Neural-network predictions for materials that may not exist (not calculations):

MgAl2SiN4 (space group I-42m), point defect Fe_Si / ML-r2SCAN with HSE06 band edges (remark: further charges may be stable) / trap level Et − Ev (0/−1) 2.39 eV
Ca2AuSb (space group Fm-3m), Zn on Sb's site / ML-HSE06 (remark: further charges may be stable) / trap level Et − Ev (0/−1) 0.00 eV
Li5BS4 (space group Pmmn), point defect S_B / ML-DD-RSH-CAM (remark: further charges may be stable) / trap level Et − Ev (0/−1) 2.45 eV
AgCu3O2 (space group R-3m), interstitial H / ML-r2SCAN with HSE06 band edges (remark: further charges may be stable) / trap level Et − Ev (0/−1) 1.71 eV